ML-r2SCAN+rVV10 gives In3Sn4Bi2Te9 (P-3m1) a formation energy of -0.28 eV/atom.
ML-HSE06 gives Ca3Mg3Ga4P8 (P1) an estimated band-gap energy of 1.73 eV.
ML-r2SCAN gives monoclinic Ba10Tl6Pd4Pb12Au (No. 8) an estimated band-gap energy of 0.00 eV.
ML-r2SCAN, quasi-harmonic to first order predicts that orthorhombic Y3Al12InN16 (No. 30) has a mean linear thermal expansion coefficient at room temperature from r2SCAN of 3.7 ppm/°C.
ML-r2SCAN+rVV10 predicts that amorphous Ge55Sb14Se31 (remark: a learned potential made the glass) has a ΔE_form of 0.01 eV/atom.
ML-r2SCAN gives a (0001)-oriented surface of rhombohedral Hf2In4C5 (No. 166) a WF of 3.62 eV.
ML-r2SCAN gives a (100)-oriented surface of tetragonal Ga4GeSb2Se (No. 121) a valence band maximum below the vacuum level of 4.83 eV.
ML-HSE06 gives a (10-10)-oriented surface of hexagonal Ba2ZnNiO5 (No. 187) (from the bulk band edges) a valence band maximum below the vacuum level of 4.47 eV.
ML-r2SCAN predicts that a film of Nb3Sn on SiGe(110) has an interfacial energy per unit area (γ_int) of 0.44 J/m2.
ML-r2SCAN gives trigonal Sn2WO6 (No. 164) a formation energy of -1.80 eV/atom.
ML-r2SCAN gives tetragonal YAg6Ti (No. 123) an unscreened plasma frequency of 3.47 eV.
ML-r2SCAN+rVV10 predicts that monoclinic NiCrSe2 (No. 8) has a formation energy of -0.51 eV/atom.
ML-r2SCAN+rVV10 predicts that an Au(111) coating on CoSi(001) (remark: this method failed a lab check) has a W_sep of 2.49 J/m2.
ML-HSE06 predicts that a tellurium-on-beryllium antisite defect in orthorhombic SrBeTe2 (No. 31) (remark: further charges may be stable) has a (+/0) level relative to the valence band maximum of 0.28 eV.
ML-r2SCAN gives a film of crystalline Hf3Al on amorphous Al2O3, interfacial oxygen 4.5 nm⁻² (remark: a learned potential made the glass; this method failed a lab check) an effective work function (EWF) of 3.58 eV.
ML-r2SCAN with HSE06 band edges predicts that the barium self-interstitial in monoclinic BaGaF5 (No. 15) (remark: further charges may be stable) has a (+/0) level relative to the valence band maximum of 6.88 eV.
ML-r2SCAN gives orthorhombic Ba2HgP2 (No. 72) a compression modulus of 42.3 GPa.
ML-r2SCAN+U gives a (10-2)-oriented surface of monoclinic ordered Mg0.75Hg0.25VF4 (No. 14) a surface energy per unit area of 0.69 J/m2.
ML-r2SCAN predicts that amorphous Zn74As21Mg5 oxide (remark: a learned potential made the glass) has an energy of formation per atom of -1.89 eV/atom.
ML-r2SCAN+rVV10 predicts that amorphous AlNbTiOx (Al:Nb:Ti = 64:31:5) (remark: a learned potential made the glass) has a ΔE_form of -3.09 eV/atom.
ML-r2SCAN+rVV10 gives triclinic Cs2Ce(SK)2S2 (No. 2) a m_h* of 4.3 m_e.
ML-r2SCAN+rVV10 predicts that rhombohedral CaMgSn2S4 (No. 160) has an estimated band-gap energy of 0.89 eV.
ML-r2SCAN+U gives Co5SbO8 (C2/c) a compression modulus of 162 GPa.
ML-r2SCAN with HSE06 band edges gives Ni3B on GaN(0001) (remark: this method failed a lab check) an electron injection barrier of 1.27 eV.
ML-r2SCAN+D4 predicts that GeSb (Cm) has a formation energy of 0.08 eV/atom.
ML-r2SCAN predicts that a (001)-oriented surface of orthorhombic YbAu3 (No. 59) has a surface energy per unit area of 0.90 J/m2.
an ML model of the study of adsorption in HSE06+D4 (starting from r2SCAN's structures) predicts that the (10-10) surface of CaNiIr4 (P-6m2) has an adsorption energy E_ads of H2O calculated using HSE06 with the D4 dispersion correction of -1.11 eV.
ML-r2SCAN+U gives rhombohedral Cd2ZnPuO6 (No. 146) a modulus of elasticity in shear of 35.4 GPa.
ML-r2SCAN predicts that Hf2Ge2Al3 (C2/m) has an unscreened plasma frequency of 4.24 eV.
ML-r2SCAN+U predicts that monoclinic Pb2(IO3)(PO4) (No. 14) has an electron band mass of 1.72 m_e.
ML-r2SCAN+U predicts that the Co–Y antisite pair in monoclinic Y2CoO5 (No. 15) (charge: 0) has an E_f (close antisite pair) of 2.33 eV.
ML-r2SCAN predicts that Zr2IrCu (P21/m) has a formation energy of -0.62 eV/atom.